Within ML-r2SCAN meta-GGA, the (105) surface of Pd9Zn10 (Immm) is found to have a work function of 4.67 eV. Within ML-r2SCAN meta-GGA, amorphous As54Al46 oxide (remark: a learned potential made the glass) is found to have an estimated gap with tail states of 3.57 eV. The Re–Hf antisite pair in ReHfSi (Pnma) (charge: 0) was studied in ML-r2SCAN meta-GGA, where its energy to exchange two nearby atoms equals 3.30 eV. MoGaMgO4 (Imma) was studied in ML-r2SCAN+U, where its estimated band gap equals 2.78 eV. the cubic Mo3Si(110)/orthorhombic CdP2(100) contact was studied in ML-r2SCAN+rVV10 with HSE06 band edges (remark: this method failed a lab check), where its electron barrier equals 0.98 eV. Within ML-r2SCAN meta-GGA, Ir10Co3Mn2Ti21 (Pm-3n) (remark: without LO-TO splitting) is found to have a top optical phonon of 350 cm⁻¹. Within ML-r2SCAN meta-GGA, GaPd2 (Pnma) is found to have a resistivity at 300 K of 15.7 μΩ cm. Within ML-r2SCAN meta-GGA, Mg2Ba3 (P4/mmm) is found to have an estimated band gap of 0.00 eV. Sn4V2HfH8O3 (C2/m) was studied in ML-HSE06 hybrid DFT (remark: without LO-TO splitting), where its top optical phonon equals 2369 cm⁻¹. Within ML-r2SCAN meta-GGA, Ca5Ga4Ag4As3Pd3 (Cmcm) is found to have an estimated band gap of 0.00 eV. Within ML-r2SCAN meta-GGA, ZnHC3O2 (P21/c) is found to have a static permittivity of 5.14. Within ML-HSE06 hybrid DFT, a Se-on-Cl antisite in Bi2LiSe3Cl (P21/m) (remark: further charges may be stable) is found to have a transition level above valence band (0/-1) of 0.13 eV. Within ML-r2SCAN with HSE06's shift, amorphous Al48Mg44Ta8 oxide (remark: a learned potential made the glass; this method failed a lab check) is found to have an estimated Tauc gap of 5.27 eV. Ni3Co2Th (Cmmm) was studied in ML-r2SCAN, quasi-harmonic to first order, where its mean linear thermal expansion at 300 K by r2SCAN equals 12.1 10⁻⁶/K. Within ML-r2SCAN meta-GGA, Mg12Sb4AsP3 (P4/mbm) (remark: without LO-TO splitting) is found to have a top optical phonon of 377 cm⁻¹. Within ML-r2SCAN+rVV10, LiPbInO4 (Imma) is found to have a bulk modulus of 102 GPa. Within ML-r2SCAN meta-GGA, the barium sulphate(10-11) surface (P6222) is found to have an ionization potential of 5.90 eV. Within ML-r2SCAN+rVV10, non-crystalline B0.87Sn0.08Ge0.05O1.57 (remark: a learned potential made the glass) is found to have a formation energy of -2.41 eV/atom. Within ML-r2SCAN meta-GGA, amorphous Ge35Si27Pd21Ta17 oxide (remark: a learned potential made the glass) is found to have a static dielectric constant of 7.9. AuPd7MoSn4Ti2 (I4/mcm) was studied in ML-r2SCAN meta-GGA, where its shear modulus equals 38.5 GPa. The (100) surface of HfZr2N4 (Pnma) was studied in ML-r2SCAN+rVV10, where its ionization potential equals 5.42 eV. Within ML-r2SCAN meta-GGA, Pd6SnGeGa (P-6) is found to have a shear modulus of 42.1 GPa. Within ML-r2SCAN+rVV10, Si5H18C10O5 (R3) is found to have a hole mass of 6.9 m_e. SnBe2SiAs4 (I-4) was studied in ML-r2SCAN meta-GGA, where its mean electron mass equals 0.36 electron masses.